These calculated values have been blurred a little, so none is exact

monoclinic HfO2 in P2_1/c, nearest-neighbor F_{O}–S_{O} pair
functional: approximate HSE06
remark: a level of F_O–S_O may be missing
Eb for neutral pair from neutral constituents (positive means attraction): 0.21 eV